# Machine-learning estimates (not calculations)

[ML-HSE06] Na2VCu4F2 (space group C2/m): predicted band gap = 0.00 eV
[ML-HSE06] Cs4K3Rb3AgF11 (space group P-1): predicted band gap = 5.12 eV
[ML-DD-RSH-CAM with spin-orbit coupling] Cs2Na12S7 (space group P-3): predicted band gap = 4.51 eV
[ML-HSE06] GeCO4 (space group R3c): predicted band gap = 6.25 eV
[ML-HSE06] ReBiSbTe5 (space group I-4m2): predicted band gap = 0.28 eV
[ML-HSE06 with spin-orbit coupling] HgCdSSe (space group R3m): predicted band gap = 0.61 eV
[ML-HSE06] ScSb3O6(PO4)2 (space group R-3m): predicted band gap = 4.53 eV
[ML-HSE06] C16H20Br4CdN6O8 (space group P-1): predicted band gap = 3.60 eV